Surrogate-model predictions

formula, space group, system, functional, result
monoclinic HfO2, -, complex of B occupying one Hf site and Mg on the Hf sublattice at nearest-neighbour separation, estimated HSE06, binding energy (positive if they attract) (B_Hf(-1) + Mg_Hf(-2) → B_Hf–Mg_Hf(-3)) 0.04 eV
germanium, -, first-neighbour pair formed by Zn substituting for Ge and a single Si atom replacing Ge, ML-HSE06, neutral binding energy -0.05 eV
bixbyite Sc2O3, -, Ga_Sc substitution beside an As_O substitution, ML-HSE06, neutral complex dissociation energy 1.06 eV
θ-Al2O3, C2/m, 1NN complex of one Cu atom in an interstitial position with the Al vacancy, ML-HSE06, Fermi-level-dependent binding energy at the valence band's top 1.59 eV
HfZrO4, Pc, "nearest-neighbor pair of titanium in place of one zirconium atom and sulfur in place of one oxygen atom, an ordered alloy", surrogate HSE06, defect-pair binding energy for S_O(0) + Ti_Zr(-2) → S_O–Ti_Zr(-2) 0.65 eV
rhombohedral perovskite LaAlO3, -, Ag on La's site next to P on La's site, ML-predicted HSE06, fixed-charge binding energy for Ag_La(-2) + P_La(0) → Ag_La–P_La(-2) 0.49 eV
4H-SiC, P63mc, single B atom replacing Si adjacent to Ca substituting for C, estimated HSE06, binding energy of the complex formed via B_Si(-1) + Ca_C(-1) → B_Si–Ca_C(-2) 1.1 eV
wurtzite GaN, -, Cl on N's site next to Si on N's site, ML-predicted HSE06, pair binding energy for a Fermi level at the valence band's top -1.17 eV
bixbyite In2O3, -, nearest-neighbor pair of interstitial Mn and Y substituting for In, ML-estimated HSE06, binding energy for all-neutral constituents 0.08 eV
tetragonal SrTiO3, -, empty Ti lattice site paired with substitutional Sn on the Sr site at nearest-neighbour distance, surrogate HSE06, neutral complex dissociation energy 3.02 eV
2H-AlN, -, substitutional Si on the Al sublattice beside a Nb atom occupying an Al site, surrogate HSE06, binding energy of the neutral pair 1.05 eV
GaSb-I, -, nearest-neighbor pair of Mo replacing a Ga atom and a La atom occupying a Ga site, estimated HSE06, binding energy when E_F lies at the conduction band's bottom 0.11 eV